Machine-learning estimates, not calculations

{"compound": "α-gallium nitride", "system": "complex of a F interstitial and a Li interstitial", "method": "ML-predicted DFT-HSE06", "binding energy E_b (positive if bound) for Fᵢ[1-] + Liᵢ[1+] ⇌ (Fᵢ–Liᵢ)[0] [eV]": 0.91}
{"compound": "anatase (titanium dioxide)", "system": "complex of a La dopant on a Ti site and a W dopant on a Ti site", "method": "ML-estimated DFT-HSE06", "remark": "shallow levels aren't counted", "charge-state transition level (2+/1+) under the CBM [eV]": 2.79}